Estimates for ideal, clean interfaces

- RuAl (110) deposited on baddeleyite-structured ZrO₂ (001): estimated r2SCAN+rVV10 (remark: this method failed a lab check: a work of adhesion's change between two substrates) interfacial cleavage energy 1.81 J/m^2
- Pm-3m YZn(110) on Pm-3m Ti3InN(110): estimated r2SCAN+rVV10 work of separation (WoS) 2.91 J/m^2
- film of Sc₂Si₂O₇ (110) on AgBr (111): estimated r2SCAN+rVV10 work of separation (WoS) 0.4 J/m^2
- film of HfO₂ (010) [Pbca] on AlInN₂ (010) [wurtzite (10-10)]: estimated r2SCAN+rVV10 work of separation (WoS) 1.9 J/m^2
- film of LaPd₃ (110) on Pd₃S (001): estimated r2SCAN+rVV10 work of separation (WoS) 3.15 J/m^2
- film of MnIr (112) on cubic C (111): estimated r2SCAN+rVV10 (remark: this method failed a lab check: work of separation) work of separation (WoS) 4.24 J/m^2
- Ni (111) deposited on MoB (110): estimated r2SCAN+rVV10 (remark: this method has passed no lab check, and failed one on pairs that react) interfacial cleavage energy 4.25 J/m^2
- film of SrNb₄O₆ (001) on Li₃PO₄ (101): estimated r2SCAN+rVV10 (remark: this method failed a lab check: work of separation) work of separation (WoS) 1.22 J/m^2
- film of CuMnAs (001) on Cu₂ZnSnS₄ (100): estimated r2SCAN+rVV10 (remark: this method failed a lab check: work of separation) work of separation (WoS) 1.94 J/m^2
- P41212 Ti5Si4(101) on I41/amd MoB(001): estimated r2SCAN+rVV10 work of separation (WoS) 4.23 J/m^2
- film of TaSi₂ (0001) on hexagonal MoTe₂ (0001): estimated r2SCAN+rVV10 (remark: this method failed a lab check: work of separation) work of separation (WoS) 0.82 J/m^2
- film of Ti₂GaN (0001) on monoclinic BiVO₄ (11-1): estimated r2SCAN+rVV10 (remark: this method failed a lab check: work of separation) work of separation (WoS) 3.93 J/m^2